Estimated by a model fitted to DFT

PtGe(001) (Pnma)/NbFeSb(100) (F-43m) interface by surrogate r2SCAN+rVV10 (remark: this method failed a lab check: work of separation) → work of separation 2.61 J/m^2
Pt3Ge(101) (I4/mcm)/Ca(100) (Fm-3m) interface by surrogate r2SCAN+rVV10 → work of separation 2.91 J/m^2
TaO2(101) (P4_2/mnm)/MgMoN2(0001) (P6_3/mmc) interface by surrogate r2SCAN+rVV10 (remark: this method failed a lab check: work of separation) → work of separation 1.85 J/m^2
KAuO2(010) (Pmmm)/BaF2(110) (Fm-3m) interface by surrogate r2SCAN+rVV10 → work of separation 0.52 J/m^2
NiGe(011) (Pnma)/CuAu3(100) (Pm-3m) interface by surrogate r2SCAN+rVV10 → work of separation 2.49 J/m^2
Im-3m Cs(110) on P63/mmc Cd(0001) by surrogate r2SCAN+rVV10 → work of separation 0.6 J/m^2
CoGe(100) (C2/m)/Bi2O2S(021) (Pnnm) interface by surrogate r2SCAN+rVV10 (remark: this method failed a lab check: work of separation) → work of separation 1 J/m^2
Pm-3m NbRh3(111) on Fd-3m LuRh2(111) by surrogate r2SCAN+rVV10 → work of separation 4.53 J/m^2
CuPd(110) on Al-ended AlB2(0001) (aluminium diboride structure) by surrogate r2SCAN+rVV10 (remark: this method has passed no lab check, and failed one on pairs that react) → work of separation 4.13 J/m^2
Cr3C(010) (Pnma)/PbI2(0001) (P6_3mc) interface by surrogate r2SCAN+rVV10 (remark: this method failed a lab check: work of separation) → work of separation 1.11 J/m^2
TaSb2(20-1) (C2/m)/Sr3V2O8(01-12) (R-3m) interface by surrogate r2SCAN+rVV10 (remark: this method failed a lab check: work of separation) → work of separation 0.59 J/m^2
LaRh2(110) (Fd-3m)/NbPd3(101) (I4/mmm) interface by surrogate r2SCAN+rVV10 → work of separation 4.13 J/m^2
BeAl2O4(100) (Pnma)/GeO2(101) (P4_2/mnm) interface by surrogate r2SCAN+rVV10 → work of separation 2.63 J/m^2
Nb21S8(100) (I4/m)/Nb3Se4(11-20) (P6_3/m) interface by surrogate r2SCAN+rVV10 → work of separation 1.84 J/m^2
BiTi8O7(010) (Cmmm)/Ta(110) (Im-3m) interface by surrogate r2SCAN+rVV10 → work of separation 2.83 J/m^2
RbCl(100) (Fm-3m)/GaP(110) (F-43m) interface by surrogate r2SCAN+rVV10 → work of separation 0.25 J/m^2
LaRh2(100) (Fd-3m)/Cr3C(011) (Pnma) interface by surrogate r2SCAN+rVV10 → work of separation 3.88 J/m^2
P6/mmm NdGa2(10-11) on C2/m Ni3Sn4(001) by surrogate r2SCAN+rVV10 → work of separation 2.02 J/m^2
CuS(0001) (P6_3/mmc)/CuAlS2(101) (I-42d) interface by surrogate r2SCAN+rVV10 (remark: this method failed a lab check: work of separation) → work of separation 0.7 J/m^2
AgSbF6(100) (Ia-3)/Sr4As2O(001) (I4/mmm) interface by surrogate r2SCAN+rVV10 → work of separation 1.55 J/m^2
KBr(100) (Fm-3m)/HfO2(100) (Pca2_1) interface by surrogate r2SCAN+rVV10 → work of separation 0.36 J/m^2
Sr2Ru3O10(10-1) (C2/m)/CrB4(100) (Pnnm) interface by surrogate r2SCAN+rVV10 → work of separation 4.42 J/m^2
VIr3(110) (Pm-3m)/W(111) (Im-3m) interface by surrogate r2SCAN+rVV10 → work of separation 6.52 J/m^2
La(111)/NiSi(111) interface by surrogate r2SCAN+rVV10 (remark: this method has passed no lab check, and failed one on pairs that react) → work of separation 3.02 J/m^2